CuMg₂Zn₈ (P4/mmm) by ML-r2SCAN → root mean square (RMS) electron velocity on the Fermi surface 11.7 ×10⁵ m/s